Output of a DFT surrogate (not simulated directly):

the BiAl0.25Y0.75O3/LaGaO3 heterojunction grown on SrTiO3(001) was studied in an ML model of a dielectric-dependent hybrid with spin–orbit coupling (remark: this method failed a lab check), where its electron barrier from the first layer into the second equals 1.02 eV.
the SrGeO3/Ba0.5Pb0.5TiO3 heterojunction grown on SrGeO3(001) was studied in an ML model of a dielectric-dependent hybrid with spin–orbit coupling (remark: this method failed a lab check), where its electron barrier from the first layer into the second equals 0.94 eV.
PbZrO3/SrSn0.75Ti0.25O3 on PbZr0.25Ti0.75O3(001) was studied in an ML model of a dielectric-dependent hybrid with spin–orbit coupling (remark: this method failed a lab check), where its electron barrier from the first layer into the second equals 0.55 eV.
the β-Al0.25In0.5Ga1.25O3/β-Al1.25In0.5Ga0.25O3 heterojunction grown on β-Al1.5Ga0.5O3(−201) was studied in an ML model of a dielectric-dependent hybrid with spin–orbit coupling (remark: this method failed a lab check), where its electron barrier from the first layer into the second equals 0.69 eV.
Within an ML model of a dielectric-dependent hybrid with spin–orbit coupling, the AgNb0.75Sb0.25O3/KNbO3 heterojunction grown on BaTiO3(001) (remark: this method failed a lab check) is found to have an electron barrier from the first layer into the second of -0.08 eV.
Within an ML model of a dielectric-dependent hybrid with spin–orbit coupling, the PbTiO3/YAl0.25In0.75O3 heterojunction grown on NdScO3(001) (remark: this method failed a lab check) is found to have an electron barrier from the first layer into the second of 1.85 eV.
the β-Al0.75In0.5Ga0.75O3/β-Al1.25In0.25Ga0.5O3 heterojunction grown on β-Al0.5Ga1.5O3(010) was studied in an ML model of a dielectric-dependent hybrid with spin–orbit coupling (remark: this method failed a lab check), where its electron barrier from the first layer into the second equals 0.86 eV.
Within an ML model of a dielectric-dependent hybrid with spin–orbit coupling, SrZrO3/KNbO3 on LaInO3(001) (remark: this method failed a lab check) is found to have an electron barrier from the first layer into the second of -2.54 eV.
the La0.5Y0.5Al0.75Sc0.25O3/AgTaO3 heterojunction grown on AgTaO3(001) was studied in an ML model of a dielectric-dependent hybrid with spin–orbit coupling (remark: this method failed a lab check), where its electron barrier from the first layer into the second equals -2.77 eV.
Within an ML model of a dielectric-dependent hybrid with spin–orbit coupling, the β-Al0.5Ga1.5O3/β-AlIn0.5Ga0.5O3 heterojunction grown on β-Al1.25Ga0.75O3(010) (remark: this method failed a lab check) is found to have an electron barrier from the first layer into the second of -0.60 eV.
the β-Al0.25Ga1.75O3/β-Al0.5In0.5GaO3 heterojunction grown on β-Al0.5Ga1.5O3(010) was studied in an ML model of a dielectric-dependent hybrid with spin–orbit coupling (remark: this method failed a lab check), where its electron barrier from the first layer into the second equals -0.42 eV.
Within an ML model of a dielectric-dependent hybrid with spin–orbit coupling, β-AlGaO3/β-Al0.5In0.25Ga1.25O3 on β-Al0.75In0.5Ga0.75O3(001) (remark: this method failed a lab check) is found to have an electron barrier from the first layer into the second of -0.64 eV.
La0.5Y0.5ScO3/NaNbO3 on K0.5Na0.5TaO3(001) was studied in an ML model of a dielectric-dependent hybrid with spin–orbit coupling (remark: this method failed a lab check), where its electron barrier from the first layer into the second equals -3.08 eV.
Within an ML model of a dielectric-dependent hybrid with spin–orbit coupling, the β-Al1.25Ga0.75O3/β-Al0.75Ga1.25O3 heterojunction grown on β-Al0.5Ga1.5O3(001) (remark: this method failed a lab check) is found to have an electron barrier from the first layer into the second of -0.49 eV.
Within an ML model of a dielectric-dependent hybrid with spin–orbit coupling, the β-In0.25Ga1.75O3/β-Al1.25Ga0.75O3 heterojunction grown on β-Ga2O3(−201) (remark: this method failed a lab check) is found to have an electron barrier from the first layer into the second of 1.06 eV.
Within an ML model of a dielectric-dependent hybrid with spin–orbit coupling, Ca0.5Pb0.5ZrO3/Sr0.5Ca0.5Zr0.75Ti0.25O3 on KTa0.5Nb0.5O3(001) (remark: this method failed a lab check) is found to have an electron barrier from the first layer into the second of -0.89 eV.